According to ML-DFT-r2SCAN, silver containing dissolved chlorine at 450 kelvin has a ΔG_seg (bulk → GB) of -0.53 eV.
At the ML-DFT-r2SCAN level, Mo in Ru at 750 K shows a ΔG_seg (bulk → GB) of -0.15 eV.
At the ML-DFT-r2SCAN level, Ca in Ru at 750 K shows a ΔG_seg (bulk → GB) of -1.13 eV.
According to ML-DFT-r2SCAN, rhodium containing dissolved oxygen at 700 kelvin has a ΔG_seg (bulk → GB) of -1.15 eV.
According to ML-DFT-r2SCAN, tungsten containing dissolved antimony at 600 kelvin has a ΔG_seg (bulk → GB) of -1.84 eV.
According to ML-DFT-r2SCAN, silver containing dissolved lithium at 400 kelvin has a ΔG_seg (bulk → GB) of -0.10 eV.
According to ML-DFT-r2SCAN, La in Rh at 550 K has a ΔG_seg (bulk → GB) of -1.81 eV.
According to ML-DFT-r2SCAN, Mg in Ru at 550 K has a ΔG_seg (bulk → GB) of -0.58 eV.